| Formula | Space group | Method | Remark | d ln μ/d ln V of the magnetic moment μ |
|---|---|---|---|---|
| LuNi2Cd | Fm-3m | ML-r2SCAN | - | 6.3 |
| Ba8ZnCu12Ni3O28 | P-1 | ML-r2SCAN | - | 0.3 |
| NiCo3 | Pmm2 | ML-r2SCAN | - | 0.5 |
| CeB4O6(OH)2Br | Cc | ML-r²SCAN+U | - | 0.0 |
| NbMoO2 | R-3m | ML-r2SCAN | - | 3.5 |
| V4Au2ON | P-3m1 | ML-r2SCAN | - | 3.3 |
| NiIr2Pt | P4mm | ML-r2SCAN | - | 6.2 |
| Se2CuMnS5 | Cmc21 | ML-r2SCAN | - | 0.3 |
| Ti3Fe2Al | P4/mmm | ML-r2SCAN | - | 3.2 |
| C4H6CuN6K2O4 | P2/c | ML-r²SCAN+rVV10 | - | 0.0 |
| Ru2PdPt2 | C2/m | ML-r2SCAN | - | 7.8 |
| Re2B | Fddd | ML-r2SCAN | - | 5.3 |
| Mo5Al | Cmmm | ML-r2SCAN | - | 6.6 |
| La2Rh4FeSb3 | P-4m2 | ML-r2SCAN | - | 0.5 |
| Au2TaVS4 | P-6m2 | ML-r2SCAN | - | 5.6 |
| Cs2Co2Mo3O12 | P2_1 | ML-r²SCAN+U | - | 0.0 |
| Ba2NbVO6 | I4/mmm | ML-r²SCAN+U | - | 0.4 |
| Ca2Ni2Ge2N | P-1 | ML-r2SCAN | - | 2.8 |
| Zn10Ga13Fe2Cu5 | P-1 | ML-r2SCAN | - | 2.1 |
| Sc3Mn8Zn | Cm | ML-r2SCAN | - | 1.1 |
| La2Ir5Si4 | P4/mbm | ML-r2SCAN | - | 2.2 |
| MgCo8Pd3S9 | C2/m | ML-r2SCAN | - | 3.4 |
| FrCr(CO3)2 | R-3 | ML-r²SCAN+U | - | 0.1 |
| V2ZnAs2Pd2Pt7 | F-43m | ML-r2SCAN | - | 1.2 |
| Sr2Pb2HoCu3O8 | P4/mmm | ML-r2SCAN | 4f moments left out | 0.3 |
| ZrCrMn | Imma | ML-r2SCAN | - | 1.6 |
| CaNi2Ti2O7 | Fmm2 | ML-r²SCAN+U | - | 0.1 |
| La3CuAg | Cmcm | ML-r2SCAN | - | 0.9 |
| Ti2CrCu3 | Immm | ML-r2SCAN | - | 1.9 |
| CoRu5Al6 | Immm | ML-r2SCAN | - | 8.0 |
| CeGeOS2 | C2/m | ML-r2SCAN | - | 0.7 |
| HfFeZn4 | F-43m | ML-r2SCAN | - | 1.4 |